Machine-learning estimates for possibly hypothetical materials

Q: What does ML-DFT-r2SCAN give for lanthanum tin telluride (La2SnTe) [I4_1/amd]?
A: The elastic shear modulus is 29.5 GPa.

Q: What does ML-r2SCAN+rVV10 give for Ho7PdBr12 [R-3]?
A: The conduction-band effective mass is 1.71 m0.